Estimated by a model fitted to DFT

When Pnma Pt2Ge3 (100)/Fm-3m LaH2 (111) is calculated with ML-estimated r2SCAN+rVV10, the separation work is 2.37 J m-2.